Output of a DFT surrogate (not first-principles results)

[ML-r2SCAN meta-GGA] La9In9Ni4Pd6Pb3 [P4/nmm]: Im ε_inter at ħω = 5 eV = 7.29